All values below are estimates from a machine-learned model of what the named method would give, not calculations or measurements. Some random noise has been added.

In the ML-HSE06 description of the Sr_Si–Hf_Ge center in zinc-blende Si0.5Ge0.5 (F-43m, No. 216, ordered arrangement of the alloy atoms), the binding energy (positive if they attract) (between neutral defects) is about 1.83 eV.
The interstitial trapping energy (energy before capture minus energy after, neutral charge states throughout) obtained with ML-HSE06 for an extra carbon atom between lattice sites added to a monovacancy with three Al substituted in its first shell in diamond-cubic germanium is 5.7 eV.
For the bulk-to-interface segregation energy of MoSi2 on Ge(110) with the O_i defect at the interface (remark: an idealized interface), ML-r2SCAN yields about -1.1 eV.
Within ML-r2SCAN, the best-site segregation energy (interface minus semiconductor interior) for carbon on a host lattice site located at the Si(001)/Ag3Sn boundary (remark: an idealized interface) comes to about -0.33 eV.
In this work, the pairing energy for neutral defects (energy released on pairing) for the iron-gold pair (Fe_{Ge}–Au_{Ge}) in zinc-blende Si₀.₅Ge₀.₅ (chemically ordered alloy) at the ML-HSE06 level is 0.4 eV.
The value we adopt for the ML-r2SCAN best-site segregation energy of the Tb2O3/Si(001) interface with a single molybdenum interstitial (remark: an idealized interface; a learned potential made the glass) is -0.7 eV.
The bulk-to-interface segregation energy obtained with ML-r2SCAN for substitutional boron at the Ir/SiGe(110) interface (remark: an idealized interface) is -0.81 eV.
Q: What is the ML-HSE06 pair binding energy (neutral defects, positive = bound) for La on Ge's site next to interstitial Al in diamond-cubic Ge (Fd-3m)? A: 2.2 eV.
Our ML-r2SCAN+rVV10 estimate of the relaxed film-substrate work of separation for the Rh(001)/CaF2(111) (fluorite structure) interface with 3.0e14 atoms/cm² of phosphorus (remark: this method failed a lab check: a work of adhesion's change between two substrates) is about 0.2 J/m^2.
According to ML-HSE06, the binding energy of the complex (positive = bound) for neutral pair from neutral constituents for the Sr_Ge–Sr_Si complex in zinc-blende Si0.5Ge0.5 (ordered arrangement of the alloy atoms) equals 2.4 eV.
For a pair made of bismuth on the zinc site and an interstitial chromium atom in B4 ZnO, the binding energy of the complex for neutral defects (energy cost of separating the pair) at the ML-HSE06 level of theory is about 0.5 eV.
For a layer of Mg(0001) on a substrate of B-terminated VB2(0001) (aluminium diboride structure) with an amount of carbon equivalent to 0.42 ML sandwiched between them (remark: not checked against measurements), the relaxed work of separation expected from ML-r2SCAN is 2.00 J/m^2.
According to ML-r2SCAN+rVV10, the relaxed work of separation for the Pt(111)/ZrO2(210) (polar orthorhombic hafnia structure) boundary decorated with 6.0e14 silicon atoms per square centimetre (remark: this method failed a lab check: a work of adhesion's change between two substrates) equals 2.1 J/m^2.
The short answer is that the ML-r2SCAN segregation energy (minimum dopant energy over interface sites minus its energy within the semiconductor) for interstitial niobium at the SiGe(001) face beneath a layer of Hf2Si (remark: an idealized interface) is -2.18 eV.
Property: work of separation; system: a film of Pd(001) on W-terminated W2B(001) (CuAl2 structure) with magnesium impurities at 4.9e14 cm⁻² at the interface (remark: this method has passed no lab check, and failed one on pairs that react); ML-r2SCAN+rVV10 value: 4.96 J/m^2.
Going by ML-r2SCAN, the relaxed work of separation (cost per unit area of detaching the film, with the impurity on the more favourable face) for the Mo(110)/TaN(001) (rock salt structure) junction incorporating 2.1 atoms/nm² of hydrogen (remark: not checked against measurements) should be 3.1 J/m^2.
